Estimates for ideal, clean interfaces

Compound  Method  Work of separation [J/m²]
Pm-3m AuZn(100) on P4/mmm TiAlN2(110) [rock salt (100)]  ML-predicted r2SCAN+rVV10  1.47